formula & symmetry & case & method & remark & result \\
\hline
Cs3Ir2O6 & R-3, #148 & - & ML-DFT-r2SCAN & without LO-TO splitting & ω_max(Γ) 703 1/cm \\
MnSi3O7 & P21/m, #11 & - & ML-DFT-HSE06 & - & E_f -2.7 eV/atom \\
Ag2CdSnTeSe3 & Cm, #8 & - & ML-DD-r2SCANH with spin-orbit coupling & - & predicted band gap E_g 0.6 eV \\
HgGe7Te8 & F-43m, #216 & Ge vacancy diffusion, ion charge: 2, path: the easiest & ML-r2SCAN+rVV10 on a learned potential's paths & - & migration barrier 1.3 eV \\